| Compound | Space group | Case | Functional | Result |
|---|---|---|---|---|
| C16H6O8Zn2 | C2/c | - | ML-r2SCAN + SOC | valence spin splitting coefficient α 0.0000 eV Å |
| Sr8HgSn7O24 | P-1 | (11-2) surface, from the bulk band edges | ML-r2SCAN | electron affinity 5.19 eV |